Estimates, from a fitted model

For each compound: ML-estimated mean atomic volume [Å³]; ML-estimated Debye temperature [K]; ML-estimated bulk modulus [GPa]
Hf₃Te₂Ag, 22.6 204 93
Ba2P2H2CO7, 13.63 322 48.3
ZnCr₂H₄C₂N₂O₂ (#62), 10.82 396 45.5
CdCo₁₀P₆ (cadmium cobalt phosphide), 11.77 448 188
Sr₂PbS₄ (strontium lead sulfide), 26.3 222 42.0
Rb₃Yb₉Zn₂F₃₄ (rubidium ytterbium zinc fluoride), 13.96 312 65
Ba₂S₁₀Sb₄Si, 25.9 207 27.8
Cs₆SrSi₃Pd₃S₁₃, 29.9 171 19.1
BaC7H6NF2, 11.31 265 17.1
Ag₂BaAlF₇ (silver barium aluminum fluoride), 14.21 282 61
Zn₃Ge₂S₇, 21.4 309 47.5
MgY₆Ge₆ (magnesium yttrium germanide), 22.4 349 81
HfReSi0.75Ge0.25 (P-62m), 15.91 341 220
K₀.₉₅Cs₀.₀₅LaS₂ (potassium cesium lanthanum sulfide), 29.1 265 39.7
WK₂O₂Cl₄, 23.9 169 14.3
Ta₀.₅Fe₀.₅Sb₂ (tantalum iron antimonide), 21.4 309 109
Ag₄MgS₇As₂, 21.5 210 44.9
K2Ag3P3I20, 39.1 98.5 10.8
GdSc₇O₁₂ (gadolinium scandium oxide), 12.01 629 187
ErP₃As₂, 20.7 331 68
La₅EuCoO₁₀ (lanthanum europium cobalt oxide), 14.85 369 130
Rb2KI3, 47.7 112 11.4
Nd₂Te₂Mo₂O₁₃ (#2), 14.36 308 67
SiRhYb, 17.07 265 133